Approximate values from a learned model for materials that may not exist.

| compound | space group | functional | result |
|---|---|---|---|
| Sc$_6$WO$_{12}$ | R-3, #148 | ML-r2SCAN meta-GGA | hole mass 3.3 m_e |
| Ga$_5$Co$_4$CuSnAs$_2$Se$_9$ | Pm, #6 | ML-HSE06 with spin-orbit coupling where it matters, averaged at 300 K, over all directions | mean hole mass in HSE06 0.84 mₑ |
| AgZn2GaSe4 | I-42m | ML-HSE06 with spin-orbit coupling where it matters, averaged at 300 K, over all directions | mean hole mass in HSE06 0.69 mₑ |
| Na$_4$Ho$_3$Ti$_3$O$_{12}$Br | P-43n, #218 | ML-r2SCAN meta-GGA | hole mass 14.1 m_e |
| Nd(NH2SO3)3·2H2O | P-1 | ML-r²SCAN+rVV10 | hole mass 19.1 m_e |
| RbGeON$_4$H | P-1, #2 | ML-r2SCAN meta-GGA | hole mass 8.9 m_e |
| Li2BaSnS4 | I-42m | ML-r2SCAN meta-GGA | hole mass 1.10 m_e |
| CdInTeP$_2$ | P2$_1$, #4 | ML-HSE06 with spin-orbit coupling where it matters, averaged at 300 K, over all directions | mean hole mass in HSE06 0.60 mₑ |
| Rb$_2$HgH$_4$ | P2$_1$/m, #11 | ML-r2SCAN meta-GGA | hole mass 1.94 m_e |
| KH$_3$F$_4$ | R-3c, #167 | ML-r2SCAN meta-GGA | hole mass 14.0 m_e |
| O$_{12}$H$_{11}$InN$_2$Se | Cc, #9 | ML-r²SCAN+rVV10 | hole mass 22.3 m_e |
| Tl6SeS2 | P31m | ML-r²SCAN+rVV10 | hole mass 0.68 m_e |
| Sr$_5$PbBr$_{12}$ | C2/m, #12 | ML-r²SCAN+rVV10 | hole mass 3.6 m_e |
| ZnCoAl$_4$O$_8$ | P2, #3 | ML-r²SCAN+U | hole mass 11.0 m_e |
| SrLaMnSbO$_6$ | Pc, #7 | ML-r²SCAN+U | hole mass 3.9 m_e |
| Cs3SrNi2F9 | P-3m1 | ML-r²SCAN+U | hole mass 25.6 m_e |